A fitted model's guesses for known or invented materials (not simulated directly).

With ML-r2SCAN, we obtain for Rh$_{3}$Co$_{4}$Fe (P$\bar{6}$m2) a percentage of solar radiation absorbed by an opaque slab of 32.3 %. Calculations on Sn$_{5}$Co$_{4}$Al$_{5}$TaSc$_{2}$ (P4/mmm) with ML-r2SCAN yield a percentage of solar radiation absorbed by an opaque slab of 47.2 %. Calculations on SnScO$_{2}$ (R$\bar{3}$m) with ML-r2SCAN yield a percentage of solar radiation absorbed by an opaque slab of 33.8 %. With ML-r²SCAN+rVV10, we obtain for In$_{2}$Ba$_{5}$Sb$_{2}$P (R$\bar{3}$) a percentage of solar radiation absorbed by an opaque slab of 65.2 %. With ML-r2SCAN, we obtain for ZnNi$_{4}$Ca$_{2}$Ge$_{3}$ (P$\bar{4}$m2) a percentage of solar radiation absorbed by an opaque slab of 35.2 %. With ML-r2SCAN, we obtain for AgIrPtTi (F$\bar{4}$3m) a percentage of solar radiation absorbed by an opaque slab of 39.2 %. Calculations on Co$_{9}$Nb$_{2}$Y (R$\bar{3}$m) with ML-r2SCAN yield a percentage of solar radiation absorbed by an opaque slab of 36.7 %. Calculations on Al$_{6}$Ga$_{3}$Ge$_{10}$Au$_{5}$ (Pbam) with ML-r2SCAN yield a percentage of solar radiation absorbed by an opaque slab of 44.1 %. With ML-r2SCAN, we obtain for SnAgNi$_{6}$Mg$_{3}$Ca$_{3}$ (Pmm2) a percentage of solar radiation absorbed by an opaque slab of 37.1 %. With ML-r2SCAN, we obtain for Pt$_{2}$In$_{16}$Y$_{3}$Sr (P31m) a percentage of solar radiation absorbed by an opaque slab of 29.6 %. With ML-r2SCAN, we obtain for Zn$_{6}$Ti$_{5}$Hf (Cmmm) a percentage of solar radiation absorbed by an opaque slab of 43.8 %. Calculations on Rh$_{2}$HfZn$_{2}$ (Cmmm) with ML-r2SCAN yield a percentage of solar radiation absorbed by an opaque slab of 43.1 %. With ML-r2SCAN, we obtain for Mo$_{2}$Nb$_{3}$C (P4$_{1}$32) a percentage of solar radiation absorbed by an opaque slab of 35.8 %. With ML-r2SCAN, we obtain for Au$_{3}$CuCa$_{12}$ (P4/mmm) a percentage of solar radiation absorbed by an opaque slab of 27.6 %. With ML-r2SCAN, we obtain for Rh$_{2}$Ni$_{3}$Co$_{9}$Se$_{20}$ (P222) a percentage of solar radiation absorbed by an opaque slab of 49.7 %. With ML-r2SCAN, we obtain for Sc$_{5}$AsAu$_{4}$ (P4/mmm) a percentage of solar radiation absorbed by an opaque slab of 45.1 %. With ML-r2SCAN, we obtain for MgPr$_{2}$Ge$_{2}$ (P4/mbm) a percentage of solar radiation absorbed by an opaque slab of 52.4 %. With ML-r2SCAN, we obtain for PtNb (P2$_{1}$2$_{1}$2$_{1}$) a percentage of solar radiation absorbed by an opaque slab of 38.1 %. Calculations on CuBa (Imma) with ML-r2SCAN yield a percentage of solar radiation absorbed by an opaque slab of 42.0 %. With ML-r2SCAN, we obtain for Au$_{3}$Th$_{2}$ (I4/mmm) a percentage of solar radiation absorbed by an opaque slab of 38.9 %. Calculations on ZrNi5O (P4/mmm) with ML-r2SCAN yield a percentage of solar radiation absorbed by an opaque slab of 42.5 %. With ML-r2SCAN, we obtain for Zn$_{3}$CrY$_{4}$ (C222) a percentage of solar radiation absorbed by an opaque slab of 46.6 %. With ML-r2SCAN, we obtain for Ga$_{3}$Mo$_{4}$MgBa$_{2}$ (P$\bar{4}$m2) a percentage of solar radiation absorbed by an opaque slab of 45.1 %. With ML-r2SCAN, we obtain for Ga$_{3}$AgLa$_{2}$ (Pmm2) a percentage of solar radiation absorbed by an opaque slab of 46.7 %.